Surrogate-model predictions

At the surrogate r2SCAN+rVV10 level, cubic KTaO3(110) deposited on double perovskite Ca3WO6(010) shows an interfacial work of separation of 2.28 J/m2.
According to surrogate r2SCAN+rVV10, Fm-3m ZrN(100) on P63mc CdS(10-10) (remark: this method failed a lab check: work of separation) has an interfacial work of separation of 1.13 J/m2.
According to surrogate r2SCAN+rVV10, cubic ZrMo2(110) deposited on hexagonal Pt2B(0001) has an interfacial work of separation of 4.9 J/m2.
According to surrogate r2SCAN+rVV10, δ-Ni2Si(001) deposited on hexagonal Ru(10-10) has an interfacial work of separation of 4.58 J/m2.
According to surrogate r2SCAN+rVV10, B2 TiTc(110) deposited on orthorhombic Si2N2O(110) (remark: this method failed a lab check: work of separation) has an interfacial work of separation of 2.41 J/m2.
At the surrogate r2SCAN+rVV10 level, tetragonal HfH2(101) deposited on orthorhombic Bi2S3(100) (remark: this method failed a lab check: work of separation) shows an interfacial work of separation of 0.99 J/m2.
According to surrogate r2SCAN+rVV10, TaN(11-20) (P-6m2) deposited on TiO2(101) (I4_1/amd) (remark: this method failed a lab check: work of separation) has an interfacial work of separation of 2.84 J/m2.
At the surrogate r2SCAN+rVV10 level, CrB-type TaB(010) deposited on cubic AlP(110) (remark: this method failed a lab check: work of separation) shows an interfacial work of separation of 3.19 J/m2.